Estimates from a network trained on simulations for known or invented materials (not calculations).

We ran ML-r2SCAN on BaMg8Zn15S24 [P1] and found that its ion-clamped dielectric constant (r²SCAN) is 4.75.

When Na$_6$MgF$_8$ [No. 148] is calculated with ML-HSE06, the clamped-ion dielectric permittivity ε(∞) is 1.86.

We ran ML-HSE06 on ZnVO$_3$ [No. 63] and found that its clamped-ion dielectric permittivity ε(∞) is 3.42.

We ran ML-r2SCAN on Mg$_7$Zr$_2$CdO$_{12}$ [No. 8] and found that its clamped-ion dielectric permittivity ε(∞) is 3.56.

We ran ML-r2SCAN on Na$_3$As [No. 194] and found that its clamped-ion dielectric permittivity ε(∞) is 6.99.

We ran ML-HSE06 on Ta$_3$Nb$_3$SbAs$_4$AuO$_{28}$ [No. 2] and found that its clamped-ion dielectric permittivity ε(∞) is 3.96.

When Lu$_2$BiSc(BO$_3$)$_4$ [No. 1] is calculated with ML-PBEsol+U, on the structure from r2SCAN+U, the clamped-ion dielectric permittivity ε(∞) is 3.88.

We ran ML-HSE06 on Rb3As [P63/mmc] and found that its clamped-ion dielectric permittivity ε(∞) is 6.37.

When Cs2PtC2 [P-3m1] is calculated with ML-HSE06, the clamped-ion dielectric permittivity ε(∞) is 5.51.

When PrOBr [No. 129] is calculated with ML-r2SCAN, the ion-clamped dielectric constant (r²SCAN) is 4.19.

We ran ML-HSE06 on K$_3$Rb$_2$BaPaF$_{12}$ [No. 119] and found that its clamped-ion dielectric permittivity ε(∞) is 2.02.

When CuAlSeS [I212121] is calculated with ML-HSE06, the clamped-ion dielectric permittivity ε(∞) is 5.82.

We ran ML-r2SCAN on Ti$_2$SiNiAg$_2$S$_8$ [No. 60] and found that its ion-clamped dielectric constant (r²SCAN) is 10.4.

When BaZrNb$_2$O$_8$ [No. 164] is calculated with ML-HSE06, the clamped-ion dielectric permittivity ε(∞) is 3.23.

We ran ML-r2SCAN and r2SCAN+rVV10 on Si(NH$_2$)$_2$F$_2$ [No. 12] and found that its clamped-ion dielectric permittivity ε(∞) is 2.40.

When CoGeS [P21] is calculated with ML-r2SCAN, the ion-clamped dielectric constant (r²SCAN) is 25.0.

We ran ML-HSE06 on BaZnO$_2$ [No. 2] and found that its clamped-ion dielectric permittivity ε(∞) is 3.62.

We ran ML-HSE06 on Na$_7$Ag$_5$As$_8$ [No. 146] and found that its clamped-ion dielectric permittivity ε(∞) is 11.1.

We ran ML-r2SCAN on ThSiSeS$_3$ [No. 5] and found that its ion-clamped dielectric constant (r²SCAN) is 6.53.

When cuprite Cu$_2$O is calculated with ML-HSE06, the clamped-ion dielectric permittivity ε(∞) is 6.22.

We ran ML-r2SCAN on Tl$_4$IBr$_3$ [No. 65] and found that its ion-clamped dielectric constant (r²SCAN) is 4.90.

We ran ML-r2SCAN on Fr$_6$TiTeO$_7$ [No. 1] and found that its ion-clamped dielectric constant (r²SCAN) is 3.29.

When LiZn$_2$V$_3$O$_8$ [No. 12] is calculated with ML-HSE06, the clamped-ion dielectric permittivity ε(∞) is 4.73.

When C$_7$H$_7$IO [No. 29] is calculated with ML-PBEsol+U, the clamped-ion dielectric permittivity ε(∞) is 3.15.